Estimates, from a fitted model

The ML-estimated Young's modulus E of HfZrMoC3 is 505 GPa.
material=NSc₃Te₃, property=ML-estimated modulus of elasticity, value=54 GPa